Task: estimate the ML-HSE06 on a learned potential's paths result for Rb vacancy migration in orthorhombic I₅NORb₂Ru (space group #62) (ion charge: 1, path: the easiest).
Answer: migration barrier 0.57 eV

Q: What does ML-HSE06 on a learned potential's paths give for Y vacancy migration in orthorhombic O₇SbY₃ (space group #63) (ion charge: 3, path: the easiest)?
A: The migration barrier is 2.48 eV.

Task: estimate the ML-r2SCAN on a learned potential's paths result for As vacancy migration in tetragonal As₂B₄GeZn (space group #82) (ion charge: 1, path: the easiest).
Answer: migration barrier 2.32 eV

Q: What does ML-HSE06 on a learned potential's paths give for migration of the Mo interstitial in hexagonal BrCs₃Mo₂O₇ (space group #194) (ion charge: 2, path: the easiest)?
A: The migration barrier is 1.18 eV.

Q: What does ML-HSE06 on a learned potential's paths give for Cu vacancy migration in monoclinic PrCuSe₂ (praseodymium copper selenide) (space group #14) (ion charge: 1, path: the easiest)?
A: The migration barrier is 0.84 eV.

Task: estimate the ML-HSE06 on a learned potential's paths result for O vacancy migration in trigonal AgPa₃O₈ (silver protactinium oxide) (space group #164) (ion charge: -2, path: the easiest).
Answer: migration barrier 0.66 eV

Task: estimate the ML-r2SCAN+rVV10 on a learned potential's paths result for migration of the Be interstitial in B3 BeTe (ion charge: 2, path: the easiest).
Answer: migration barrier 0.30 eV

Q: What does ML-r2SCAN on a learned potential's paths give for Ga vacancy migration in orthorhombic ordered Ga₀.₇₅Al₀.₂₅ (space group #59) (path: the easiest)?
A: The migration barrier is 0.30 eV.

Q: What does ML-HSE06 on a learned potential's paths give for migration of the Ag interstitial in orthorhombic SrTbAgTe₃ (strontium terbium silver telluride) (space group #63) (ion charge: 1, path: the easiest)?
A: The migration barrier is 0.63 eV.

Q: What does ML-HSE06 on a learned potential's paths give for Ca vacancy migration in orthorhombic CaHfO₃ (calcium hafnium oxide) (space group #62) (ion charge: 2, path: the easiest)?
A: The migration barrier is 2.99 eV.

Task: estimate the ML-r2SCAN on a learned potential's paths result for C vacancy migration in orthorhombic CFe₂GeLa₃ (space group #63) (path: the easiest).
Answer: migration barrier 2.19 eV

Q: What does ML-r2SCAN on a learned potential's paths give for Fe migration by the vacancy mechanism in Dy6Fe17Mo34C9 (space group R-3m) (path: the easiest)?
A: The migration barrier is 1.89 eV.

Q: What does ML-HSE06 on a learned potential's paths give for Ge vacancy migration in triclinic GeO₁₂S₄Sc₂ (space group #2) (ion charge: 2, path: the easiest)?
A: The migration barrier is 1.39 eV.

Task: estimate the ML-r2SCAN on a learned potential's paths result for migration of the Hf interstitial in hexagonal Hf (space group #194) (path: the easiest).
Answer: migration barrier 0.35 eV

Task: estimate the ML-r2SCAN on a learned potential's paths result for Mg migration by the interstitial mechanism in Ca2MgMoO6 (space group P21/c) (charge: 2, path: the easiest).
Answer: migration barrier 0.92 eV

Task: estimate the ML-HSE06 on a learned potential's paths result for migration of the Sr interstitial in orthorhombic SrCu₂Te₂ (strontium copper telluride) (space group #62) (ion charge: 1, path: the easiest).
Answer: migration barrier 0.73 eV